Approximate values from a learned model for materials that may not exist:

In0.0625Al0.375Ga0.5625As/AlAs on Si(001) by ML-HSE06+SOC (remark: this method failed a lab check) -> valence band offset ΔE$_v$ (positive if lower in AlAs) 0.42 eV
a-As$_{45}$Si$_{17}$S$_{22}$Te$_{16}$ by ML-r2SCAN+rVV10 (remark: a learned potential made the glass) -> ΔE$_{form}$ -0.12 eV atom⁻¹
zirconium silicon telluride contact to monolayer tin diselenide by ML-r2SCAN+rVV10 with HSE06 band edges (remark: this method failed a lab check) -> n-type Schottky barrier 0.24 eV
amorphous Al at 2.729 g/cm³ by ML-r2SCAN+rVV10 (remark: a learned potential made the glass) -> ΔE$_{form}$ 0.14 eV atom⁻¹
triclinic Mo$_7$O$_{32}$SZr$_4$ (P1) by ML-DFT (r2SCAN) -> K$_0$ 35.3 GPa
cubic Ba$_2$O$_7$Sb$_2$ (Fd$\bar{3}$m) by ML-TASK -> predicted bandgap 0.92 eV
orthorhombic calcium hydroxide bromide (Pnma), V$_{Br}$ center by ML-DD-RSH-CAM (remark: further charges may be stable) -> (+1/0) donor level above the valence band 5.96 eV
sodium(110)/Hf-terminated strontium hafnate (101) by ML-r2SCAN+rVV10 with HSE06 band edges -> n-type Schottky barrier 1.03 eV